Surrogate-model predictions

| Compound | Method | Work of separation per unit area [J/m^2] |
|---|---|---|
| TiSi2(001) (Cmcm) on Sn(101) (I41/amd) | ML-estimated r²SCAN+rVV10 | 1.47 |